Output of a DFT surrogate for real and hypothetical materials (not first-principles results).

We ran ML-r²SCAN on Fr2OsO2Cl4 (I4/mmm) and found that its hole mass is 4.0 m₀.
When atacamite-type Cd2(OH)3Cl is calculated with ML-r²SCAN, the hole mass is 2.61 m₀.
When Ba2CaUO6 (P21/c) is calculated with ML-r²SCAN, the hole mass is 3.4 m₀.
We ran ML-r²SCAN+rVV10 on Hg2GaTe3Br (P21) and found that its hole mass is 0.63 m₀.
When CsMoCl6 (C2/c) is calculated with ML-r²SCAN+U+rVV10, the hole mass is 7.1 m₀.
We ran ML-r²SCAN+rVV10 on C10H11IO3 (Cc) and found that its hole mass is 8.2 m₀.
When CuAsCl (R-3m) is calculated with ML-r²SCAN+rVV10, the hole mass is 1.10 m₀.
When AcTeCl (Pnma) is calculated with ML-r²SCAN+rVV10, the hole mass is 0.79 m₀.
When Li4Si3Ge9N16 (C2221) is calculated with ML-r²SCAN+rVV10, the hole mass is 1.72 m₀.
We ran ML-r²SCAN on YVO4 (yttrium orthovanadate) (I41/amd) and found that its hole mass is 4.0 m₀.
We ran ML-r²SCAN+rVV10 on Ta2O2(Se2O5)(SeO3)2 (Pc) and found that its hole mass is 5.0 m₀.
We ran ML-r²SCAN+rVV10 on K3LaCl6 (P21/c) and found that its hole mass is 13.4 m₀.
We ran ML-r²SCAN+rVV10 on K4Sn2Ge2Br9Cl3 (Pmna) and found that its hole mass is 0.46 m₀.
When Sn4TeS3 (Pm) is calculated with ML-r²SCAN+rVV10, the hole mass is 0.36 m₀.
We ran ML-r²SCAN on LiMgPO4 (lithium magnesium phosphate) (Pna21) and found that its hole mass is 6.7 m₀.
We ran ML-r²SCAN+rVV10 on C12H10ClFP2O2 (P-1) and found that its hole mass is 9.6 m₀.
When Sr2Ti2B2AsO10 (Pm) is calculated with ML-r²SCAN, the hole mass is 8.9 m₀.
When Si2MnSnO6 (Fm-3m) is calculated with ML-r²SCAN+U, the hole mass is 6.5 m₀.
When C12H11IIr4O2 (P-1) is calculated with ML-r²SCAN+rVV10, the hole mass is 4.8 m₀.
We ran ML-r²SCAN+rVV10 on KYP2S6 (P-1) and found that its hole mass is 2.01 m₀.
When KNaCaSi (P21/m) is calculated with ML-r²SCAN+rVV10, the hole mass is 1.91 m₀.
We ran ML-r²SCAN+rVV10 on Cd3MnTe4 (I-42m) and found that its hole mass is 0.82 m₀.
We ran ML-r²SCAN+rVV10 on BrF (P212121) and found that its hole mass is 3.4 m₀.
We ran ML-r²SCAN+rVV10 on Ba3AsP (P21/c) and found that its hole mass is 1.76 m₀.
We ran ML-r²SCAN on BaRa3O2F4 (Pmm2) and found that its hole mass is 3.4 m₀.
We ran ML-r²SCAN+rVV10 on RbK3Au2As2 (Pm) and found that its hole mass is 2.52 m₀.
We ran ML-r²SCAN on NaCuO4 (Cm) and found that its hole mass is 5.8 m₀.
We ran ML-r²SCAN on K2AgAs (Cmcm) and found that its hole mass is 3.09 m₀.
When SnGeBr4 (C2/m) is calculated with ML-r²SCAN+rVV10, the hole mass is 1.05 m₀.
We ran ML-r²SCAN+U on Ba2CeNbO6 (Cmm2) and found that its hole mass is 20.8 m₀.
When AsCr2VO6 (P1) is calculated with ML-r²SCAN+U, the hole mass is 5.7 m₀.
When BiInSe3 (P21/m) is calculated with ML-r²SCAN+rVV10, the hole mass is 0.82 m₀.